| Formula | Space group | Theory | Result |
|---|---|---|---|
| tetragonal VPd$_2$Co$_9$ | P4/mmm, #123 | ML-r2SCAN | plasma frequency 4.32 eV |
| tetragonal AgAl$_7$Ga$_2$Sb$_2$ | I4/mmm, #139 | ML-r2SCAN | plasma frequency 6.08 eV |
| Ca3IrCu2 | Pnma | ML-r2SCAN | plasma frequency 2.17 eV |
| monoclinic Ca$_8$CoNiSn$_6$ | P2$_1$/c, #14 | ML-r2SCAN | plasma frequency 1.83 eV |
| Y3PdPt2In2Sn | Amm2 | ML-r2SCAN | plasma frequency 3.64 eV |
| monoclinic Sc$_4$NCl$_5$ | C2/m, #12 | ML-r2SCAN, from the Fermi surface | mean plasma frequency 2.08 eV |
| monoclinic BaZn$_4$Co$_2$H | Cm, #8 | ML-r2SCAN | plasma frequency 2.47 eV |
| Y3NiPd2 | P4/mmm | ML-r2SCAN, from the Fermi surface | mean plasma frequency 5.70 eV |
| tetragonal Ba$_2$Pd$_4$Zn$_3$Sn | P$\bar{4}$m2, #115 | ML-r2SCAN | plasma frequency 3.92 eV |
| orthorhombic YAl$_{12}$CrNi$_2$ | Cmcm, #63 | ML-r2SCAN | plasma frequency 3.04 eV |
| triclinic AuZn$_6$Ga | P$\bar{1}$, #2 | ML-r2SCAN | plasma frequency 7.06 eV |
| monoclinic Sc$_5$Th | Cm, #8 | ML-r2SCAN | plasma frequency 2.14 eV |
| cubic Al$_{12}$Zn$_{10}$N$_5$ | I$\bar{4}$3m, #217 | ML-r2SCAN | plasma frequency 3.23 eV |
| Y2SiIn3 | P63/mmc | ML-r2SCAN | plasma frequency 3.39 eV |
| Nb2PdMg6 | C2/m | ML-r2SCAN | plasma frequency 3.31 eV |
| monoclinic Ti$_2$TeSe$_3$ | Pm, #6 | ML-r2SCAN+rVV10 | plasma frequency 1.60 eV |
| trigonal NaAl$_6$Co$_{12}$Ir$_3$ | P3m1, #156 | ML-r2SCAN, from the Fermi surface | mean plasma frequency 3.78 eV |
| orthorhombic Sc$_6$Au$_5$ | Immm, #71 | ML-r2SCAN | plasma frequency 3.21 eV |
| trigonal Rh$_3$AgSn$_2$ | P$\bar{3}$m1, #164 | ML-r2SCAN | plasma frequency 4.20 eV |
| orthorhombic MgZr$_6$Ti$_9$Bi$_4$ | Amm2, #38 | ML-r2SCAN | plasma frequency 1.54 eV |
| trigonal LaZrPd$_2$As$_2$ | P$\bar{3}$m1, #164 | ML-r2SCAN | plasma frequency 2.85 eV |
| Sr3Y3TePt2Se | P-31m | ML-r2SCAN | plasma frequency 2.08 eV |
| cubic La$_5$Ru$_3$Al$_2$ | I2$_1$3, #199 | ML-r2SCAN | plasma frequency 1.84 eV |
| rhombohedral AlLa | R3m, #160 | ML-r2SCAN | plasma frequency 1.94 eV |
| ScIrGa | Pnma | ML-r2SCAN | plasma energy in r2SCAN 3.82 eV |
| trigonal ZnPt$_3$PbSe$_2$ | P3m1, #156 | ML-r2SCAN | plasma frequency 3.39 eV |
| orthorhombic Zr$_2$Cu$_2$Ga | Cmmm, #65 | ML-r2SCAN | plasma frequency 4.08 eV |
| orthorhombic NbNiSi | Pnma, #62 | ML-r2SCAN | plasma frequency 2.65 eV |
| trigonal Sc$_3$NbGa$_2$N$_2$ | P3m1, #156 | ML-r2SCAN | plasma frequency 3.33 eV |
| hexagonal W$_3$Ru$_3$Cd | P$\bar{6}$m2, #187 | ML-r2SCAN | plasma frequency 4.26 eV |
| orthorhombic ScTiCu$_2$ | Amm2, #38 | ML-r2SCAN | plasma frequency 2.65 eV |
| rhombohedral Pt$_2$AgAu$_3$ | R$\bar{3}$m, #166 | ML-r2SCAN | plasma frequency 6.48 eV |